# Learned estimates of DFT results for materials that may not exist (not calculations)

[ML-r2SCAN+rVV10 with HSE06 band edges] Pm-3m RbHgF3(100) on P63/mmc MoTe2(0001): VBM of RbHgF3 relative to MoTe2 = -0.72 eV
[ML-r2SCAN] Ti3NbFe4(111) slab in I4/mmm: γ_surf = 2.59 J m⁻²
[ML-r2SCAN] Mg2Sc3O8 in C2/m: bulk modulus B0 = 132 GPa
[an ML model of a learned potential] glassy SiSrON (26.4 at.% Si, 14.9 at.% Sr, 40.5 at.% O and 18.2 at.% N): mass per unit volume = 3.40 g/cm³
[ML-r2SCAN+rVV10] amorphous (ZrO2)0.524(TiO2)0.314(HfO2)0.115(Y2O3)0.047 (remark: a learned potential made the glass): density (d) = 5.53 g/cm³
[ML-RPBE] Y3Ru4Ga4(100) slab in I-43m: ΔE_O (RPBE) = -1.81 eV
[ML-r2SCAN] amorphous SiO2/HfO2 interface modified by an oxide layer of 50 at.% P and 50 at.% Tm on a cation basis (remark: a learned potential made the glass; this method failed a lab check; the HfO2 is largely crystalline): Vt shift = -0.274 V
[ML-r2SCAN] CuAl2(001) slab in I4/mcm: WF = 4.38 eV
[ML-r2SCAN with HSE06 band edges] YCuS2 in P63/mmc, substitutional zinc on the copper site (remark: further charges may be stable): charge-state transition level (−1/0) referenced to the VBM = 2.24 eV
[ML-r2SCAN+rVV10] AgCu2AsS4 in P4/mmm (remark: without LO-TO splitting): highest optical phonon frequency at Γ = 353 cm-1
[ML-HSE06] Mg2PdO4 in Cmmm: predicted E_gap = 3.43 eV
[ML-PBEsol] Ca2CuGa6 in P-3m1: G-modulus = 28.1 GPa
[ML-HSE06] La3GeN4F in Pnma: predicted E_gap = 3.03 eV
[ML-r2SCAN with HSE06's shift] amorphous In25Ge12S49Se14 (remark: a learned potential made the glass; this method failed a lab check): predicted optical gap E_opt from Tauc extrapolation = 1.88 eV
[ML-r2SCAN+rVV10] amorphous Y0.73Lu0.27O0.6N0.6 (remark: a learned potential made the glass): E_form = -2.63 eV atom⁻¹
[ML-HSE06] AlFeO3(001) slab in Pnma, from the bulk band edges: valence band maximum below the vacuum level = 7.37 eV
[ML-r2SCAN+rVV10] Ti2IrS6 in C2/m: heat of formation = -1.11 eV atom⁻¹
[ML-r2SCAN+rVV10 with HSE06 band edges] Mo(111)/monolayer GeSe (remark: this method failed a lab check): Schottky barrier height for electrons = 1.04 eV
[ML-r2SCAN] SrTiGe3O9 in P-6c2, (11-20) surface: valence band maximum below the vacuum level = 7.20 eV
[ML-r2SCAN] KOGeN in Ima2: bulk modulus B0 = 78 GPa
[ML-r2SCAN+rVV10] ZrSiS/monolayer TiS3: unrelaxed work of separation W_sep = 0.33 J m⁻²
[ML-r2SCAN] Ag2CdSiSeS3(100) slab in P1: γ_surf = 0.29 J m⁻²
[ML-r2SCAN] Ba4AlTe2Pd8 in I4/mmm: heat of formation = -0.86 eV atom⁻¹
[ML-PBEsol] Ta2CdC in P1: predicted E_gap = 0.00 eV